Properties predicted by machine learning for materials that may not exist (not simulated directly)

At the ML-r²SCAN, quasi-harmonic to first order level, LiGaTi2O6 (P1) shows an α_V/3 at 300 K (r2SCAN) of 10 ppm/K.

At the ML-r²SCAN+rVV10 with HSE06 band edges level, Co(0001) on Na2O(111) (antifluorite structure) shows an n-type SBH of 2.5 eV.

At the ML-DFT-r2SCAN level, amorphous Zr54Cr46 oxynitride with 30% N (remark: a learned potential made the glass) shows a total dielectric constant (electronic + ionic) of 23.

At the ML-DFT-r2SCAN level, the (103) surface of TlGaSe2 (P-4m2) (from the bulk band edges) shows an E_vac − E_VBM of 5.1 eV.

According to ML-DFT-r2SCAN, Cu alloyed with Mg (T = 650 K) has a grain-boundary segregation free energy ΔG_seg of -0.5 eV.

According to ML-r²SCAN+rVV10, Au₃Cs₂La₄Rh₂Zn₂ (Cmme) has a shear modulus G of 10 GPa.

At the ML-DFT-r2SCAN level, H₈Li₄SiThZr₆ (R3m) shows an E_f of -0.4 eV/atom.

According to ML-HSE06+SOC, AlP/In0.25Ga0.75As0.375P0.625 on GaAs(001) (remark: this method failed a lab check) has a CBM of In₀.₂₅Ga₀.₇₅As₀.₃₇₅P₀.₆₂₅ relative to AlP of 0.4 eV.

According to ML-r²SCAN with hybrid band edges, the Ta₀.₈Sr₀.₂O₁.₆P₀.₄/4H-SiC interface (remark: a learned potential made the glass; this method failed a lab check) has a ΔE_c (Ta₀.₈Sr₀.₂O₁.₆P₀.₄ relative to 4H-SiC) of 0.3 eV.

At the ML-r²SCAN+rVV10 with HSE06 band edges level, monolayer WSe2 on 1T-TaSe2 (remark: this method failed a lab check) shows an n-type SBH of 1.4 eV.

According to ML-DFT-r2SCAN, LaZn on amorphous HfSiO4 with 7 O/nm² between them (remark: a learned potential made the glass; this method failed a lab check) has an effective metal work function of 3.8 eV.

At the ML-r²SCAN+rVV10 level, amorphous Co48Sn38La14 oxide (remark: a learned potential made the glass) shows an elastic modulus (E) of 108 GPa.

At the ML-r²SCAN+rVV10 with HSE06 band edges level, the Au (110)/1L MoSSe (Se side down) junction (remark: this method failed a lab check) shows an n-type SBH of 0.7 eV.

According to ML-r²SCAN with HSE06 band edges, VNi₂ in contact with Si (111), with P segregated at the interface (remark: this method failed a lab check) has an n-type SBH of 0.5 eV.

At the ML-DFT-r2SCAN level, AlO₆SbSe (P3) shows a m_h of 2.9 m_0.

According to ML-DFT-r2SCAN, AgCd₂InS₄ (I4̄2m) has an electronic part of the relative permittivity at the r²SCAN level of 6.0.

At the ML-r²SCAN+rVV10 level, the Zn (0001)/1L ZrNCl junction shows a work of separation without relaxation of 0.3 J m⁻².

At the ML-r²SCAN+rVV10 level, a-As₂₈Se₅₉S₁₃ (remark: a learned potential made the glass) shows a formation energy per atom (E_form) of 0.0 eV/atom.

According to ML-DFT-r2SCAN, Cr₂O₈PdRb (P3̄) has an electron effective mass of 4 m_0.

According to ML-r²SCAN+U, Sr2YFe2AlSe7 (Ima2) has a m_h of 5 m_0.

According to ML-r²SCAN+rVV10, CLiN₂Na₂ (P4/nmm) has an estimated band gap E_g of 0.0 eV.

According to ML-r²SCAN+rVV10, SrCl₂ (110)/monoclinic HfO₂ (111̄) (remark: this method failed a lab check) has a work of interfacial separation of 0.7 J m⁻².

At the ML-DFT-PBEsol level, Si₂V₂Yb (Cmce) shows an electrical resistivity at 300 K of 38 μΩ-cm.

According to ML-DFT-r2SCAN, AsO₆Sr₂Y (010) (P2₁/c) (from the bulk band edges) has an E_vac − E_VBM of 6.5 eV.